These calculated values have been blurred a little, so none is exact

* monoclinic HfO2 [P21/c], one Sc atom in place of a host Hf atom immediately neighbouring F occupying one O site: approximate HSE06 E_C − ε(0/-1) 0.33 eV